| Formula | Space group | Method | Shear modulus of elasticity [GPa] |
|---|---|---|---|
| TiSn₇CaC₁₁ | Cm | ML-r2SCAN | 42.6 |
| Cd₂K₃Cl₇ | I4/mmm | ML-r²SCAN+rVV10 | 11.3 |
| VZn8IrPd6Pt4 | P3m1 | ML-r2SCAN | 58 |
| Co₄Fe₆ThTe₄ | P6₃/mmc | ML-r²SCAN+D4 | 30.9 |